Machine-learning estimates, not calculations

CuAu₃(100)/Ta₃N₅(001)
functional: ML-estimated r2SCAN+rVV10
remark: this method failed a lab check: work of separation
ideal work of separation: 1.67 J/m^2

Pt(111)/TiSi₂(010) [Cmcm]
functional: ML-estimated r2SCAN+rVV10
ideal work of separation: 4.93 J/m^2

ZnPdF₆(0001)/In₆WO₁₂(0001)
functional: ML-estimated r2SCAN+rVV10
ideal work of separation: 0.64 J/m^2

BaMg₂Bi₂(101̄1)/Ca₃PN(100)
functional: ML-estimated r2SCAN+rVV10
ideal work of separation: 1.06 J/m^2

IrO₂(100)/Ho₂O₃(110)
functional: ML-estimated r2SCAN+rVV10
remark: this method failed a lab check: work of separation
ideal work of separation: 1.98 J/m^2

HfIr₃(100)/tetragonal BaTiO₃(110)
functional: ML-estimated r2SCAN+rVV10
remark: this method failed a lab check: work of separation
ideal work of separation: 2.03 J/m^2

P212121 ZnO2H2(101) on P2/c ScTaO4(010)
functional: ML-estimated r2SCAN+rVV10
ideal work of separation: 1.02 J/m^2

ScSb(100)/La₂TiO₅(100)
functional: ML-estimated r2SCAN+rVV10
remark: this method failed a lab check: work of separation
ideal work of separation: 1.31 J/m^2

AgTcO₄(001)/rhombohedral Ga₂O₃(011̄2)
functional: ML-estimated r2SCAN+rVV10
ideal work of separation: 1.32 J/m^2

SnO₂(100) covered by Sb(0001)
functional: ML-estimated r2SCAN+rVV10
remark: this method failed a lab check: a work of adhesion's change between two substrates
ideal work of separation: 0.46 J/m^2

NdGa₂(101̄2)/CsCl(100)
functional: ML-estimated r2SCAN+rVV10
remark: this method failed a lab check: work of separation
ideal work of separation: 0.85 J/m^2

InN(0001)A/ZrS₂(0001)
functional: ML-estimated r2SCAN+rVV10
ideal work of separation: 1.34 J/m^2